# Approximate values from a learned model for known or invented materials

Compound  Space group  Theory  Remark  Predicted least direct gap slope with log volume [eV]
KMnO₃C₃N₃  Pnma  ML-DFT (r2SCAN)  -  3.6
C₆H₁₆Ag₂Br₄N₂  P2₁/c  ML-r2SCAN+rVV10  -  -0.4
YV3(PO4)6  R3  ML-r2SCAN+U  -  -2.0
NiSr₅O₆  C2/m  ML-r2SCAN+U  -  0.0
CuEr2(WO4)2  P-1  ML-r2SCAN+U  4f levels left out  0.9
V₂Ag₂O₇  C2/m  ML-DFT (r2SCAN)  -  0.5
Zr₄GdSr₃F₂₅  Cmme  ML-DFT (r2SCAN)  -  -2.9
ThSi₂N₄  Pnma  ML-DFT (r2SCAN)  -  -0.4
MnZrCa₂O₆  P1̄  ML-DFT (r2SCAN)  -  -6.1
YF₃  Pnma  ML-DFT (r2SCAN)  -  -5.0
Mn₃La₄O₈  R3m  ML-r2SCAN+U  -  -0.1
TaRhSr₂O₆  Fm3̄m  ML-DFT (r2SCAN)  -  -4.0
TlVNF9  Pc  ML-r2SCAN+U  -  1.2
Sn₄H₈K₂N₄NiO₁₀  P2₁/c  ML-r2SCAN+U+rVV10  -  0.5
MgPtB₂O₆  R3̄  ML-r2SCAN+U  -  -2.9
Y₇HTe₁₂  R3̄  ML-r2SCAN+rVV10  -  2.0